Estimates for ideal, clean interfaces

ML-estimated r2SCAN+rVV10 gives TiSi(001) (Pnma)/BeSe(111)A (F4̄3m) (remark: this method failed a lab check: work of separation) a work per unit area to separate the interface into two free surfaces of 1.21 J/m².

ML-estimated r2SCAN+rVV10 predicts that MgAg(110) (Pm3̄m)/WTe₂(001) (Pmn2₁) has a work per unit area to separate the interface into two free surfaces of 0.69 J/m².

ML-estimated r2SCAN+rVV10 gives TiB₂(0001) (P6/mmm)/Na(100) (Im3̄m) a work per unit area to separate the interface into two free surfaces of 1.79 J/m².

ML-estimated r2SCAN+rVV10 gives Nb₆C₅(111̄) (C2/m)/TaB₂(0001) (P6/mmm) a work per unit area to separate the interface into two free surfaces of 4.11 J/m².

ML-estimated r2SCAN+rVV10 predicts that IrO₂(100) (P4₂/mnm)/InF₃(011̄2) (R3̄c) (remark: this method failed a lab check: work of separation) has a work per unit area to separate the interface into two free surfaces of 1.56 J/m².

ML-estimated r2SCAN+rVV10 predicts that I-43m Pd16S7(110) on P63/mmc Ti2GaN(0001) has a work per unit area to separate the interface into two free surfaces of 4.69 J/m².

ML-estimated r2SCAN+rVV10 gives I4/mcm Mo5Si3(110) on Fm-3m Cu(100) a work per unit area to separate the interface into two free surfaces of 3.66 J/m².

ML-estimated r2SCAN+rVV10 gives NiB(010) (Cmcm)/BaF₂(110) (Fm3̄m) (remark: this method failed a lab check: work of separation) a work per unit area to separate the interface into two free surfaces of 0.5 J/m².

ML-estimated r2SCAN+rVV10 gives CuGaTe₂(110) (I4̄2d)/CaZnF₄(101) (I4₁/a) a work per unit area to separate the interface into two free surfaces of 0.5 J/m².

ML-estimated r2SCAN+rVV10 predicts that Tl(0001) on C(0001) (graphite structure) (remark: this method failed its lab check) has a reversible work per unit area to separate the interface into two free surfaces of 0.41 J/m².

ML-estimated r2SCAN+rVV10 gives Pm-3n Nb3Pt(110) on P-43m Cu3VS4(110) (remark: this method failed a lab check: work of separation) a work per unit area to separate the interface into two free surfaces of 2.91 J/m².

ML-estimated r2SCAN+rVV10 predicts that In(110) (I4/mmm)/C(0001) (P6₃/mmc) has a work per unit area to separate the interface into two free surfaces of 0.3 J/m².

ML-estimated r2SCAN+rVV10 predicts that I41/amd ScPO4(110) on R-3c Ga2O3(01-12) has a work per unit area to separate the interface into two free surfaces of 0.82 J/m².

ML-estimated r2SCAN+rVV10 gives Nb₃Al₂C(100) (P4₁32)/Mo₃Te₄(101̄1) (R3̄) a work per unit area to separate the interface into two free surfaces of 2.39 J/m².

ML-estimated r2SCAN+rVV10 gives I4/mmm MoSi2(001) on P3121 B2O3(01-11) (remark: this method failed a lab check: work of separation) a work per unit area to separate the interface into two free surfaces of 0.63 J/m².

ML-estimated r2SCAN+rVV10 predicts that Pca21 ZrO2(100) on Fd-3m MgSc2S4(100) has a work per unit area to separate the interface into two free surfaces of 1.53 J/m².